Values estimated by a neural network for real and hypothetical materials (not simulated directly)

## Ca8BeZn8Cd7P16 in Cm, (010) surface
ML-r²SCAN results
surface energy γ: 0.81 J/m²

## Mn3O5F in P2/m
ML-r²SCAN+U results
ΔE_f: -2.00 eV per atom

## Sm2Al2SeSF8 in P-1
ML-r²SCAN+rVV10 results
hole mass: 1.39 m0

## molybdenum gallium boride (Mo2GaB2) in I-4m2
ML-r²SCAN results
G-modulus: 151 GPa

## ThSiC2 (001) in P2_1/c, from the bulk band edges
ML-HSE06 results
IP: 4.12 eV

## Zn0.4375Mg0.5625S0.3125Se0.6875/Si0.28125Ge0.71875 on GaAs(001)
ML-HSE06 with spin–orbit coupling results
remark: this method failed a lab check
valence band offset E_v(Zn0.4375Mg0.5625S0.3125Se0.6875) − E_v(Si0.28125Ge0.71875): -1.92 eV

## Ibam Na3AgO2(001)/Pm-3m SrTiO3(100) heterojunction
ML-r²SCAN+rVV10 with HSE06 band edges results
valence band offset E_v(Na3AgO2) − E_v(SrTiO3): 0.52 eV

## Na2S in Fm-3m, Na vacancy
ML-r²SCAN+rVV10 with HSE06 band edges results
remark: further charges may be stable
(−/0) thermodynamic transition level above the valence band edge: 1.27 eV

## cesium potassium manganese chloride (CsKMnCl4) in P2_1/m
ML-r²SCAN+U results
conduction-band effective mass: 0.55 m0

## C11H8ClAs3O in P-1
ML-r²SCAN+rVV10 results
hole mass: 5.9 m0

## OsB2(110)–CuPd(110) interface
ML-r²SCAN+rVV10 results
remark: this method failed a lab check
work of separation (WoS): 3.73 J/m²

## F-43m CdTe(100)/Cmcm NbB(010) interface, coincidence cell 2
ML-r²SCAN+rVV10 results
remark: this method failed a lab check
work of interfacial separation: 2.51 J/m²

## Na2CeCu3Ag2F18 in C2/c
ML-r²SCAN results
hole mass: 7.2 m0

## SrAg3GaS4 in Ama2
ML-r²SCAN results
ΔE_f: -0.85 eV per atom

## a-Ge0.4Se0.35Si0.25
ML-r²SCAN+rVV10 results
remark: a learned potential made the glass
Young's modulus E: 51.5 GPa

## gallium phosphide in F-43m, Cu in an interstitial position (Cu_i)
an ML model of the study of a defect (r²SCAN, against HSE06's band edges) results
remark: further charges may be stable
mid-gap defect formation energy in the most favourable chemical-potential limit: 1.82 eV

## K-terminated KMgF3(001)–Al3Sc(111) interface
ML-r²SCAN+rVV10 results
remark: this method failed a lab check
work of separation (WoS): 0.34 J/m²

## Sr3B3S10 (100) in P-1
ML-r²SCAN results
surface energy γ: 0.28 J/m²

## Mg-Ag compound Mg5Ag in Pmc2_1
ML-r²SCAN results
ΔE_f: -0.05 eV per atom

## As2SrNi in Fm-3m
ML-r²SCAN+rVV10 results
estimated E_g: 0.00 eV

## titanium palladium silicide (Ti3Pd4Si4) in Immm
ML-r²SCAN results
G-modulus: 84 GPa

## a-C0.76B0.21N0.03 (2.493 g/cm3)
ML-r²SCAN+rVV10 results
remark: a learned potential made the glass
Young's modulus E: 344 GPa

## La3CoIn in Pm-3m
ML-r²SCAN results
ρ(300 K): 79 μΩ·cm

## K2Ti6O13 in C2/m
ML-r²SCANh results
remark: without LO-TO splitting
top zone-centre optical mode: 929 cm^-1